Surrogate-model predictions

{"compound": "Cmcm TiSi2(001)/P213 RuGe(100)", "method": "ML-estimated r2SCAN+rVV10", "remark": "this method failed a lab check: work of separation", "ideal work of separation [J/m2]": 3.17}
{"compound": "Ga(010) on ZnTiO3(0001) (ilmenite structure)", "method": "ML-estimated r2SCAN+rVV10", "remark": "this method failed a lab check: a work of adhesion's change between two substrates", "ideal work of separation [J/m2]": 0.96}